Surrogate-model predictions

According to estimated r2SCAN+rVV10, perovskite CaSnO₃(010)/AgLaOS(001) has an interface separation energy of 1.59 J/m^2.

According to estimated r2SCAN+rVV10, ThTe(111)/Mg₃Sb₂(0001) (remark: this method failed a lab check: work of separation) has an interface separation energy of 1.47 J/m^2.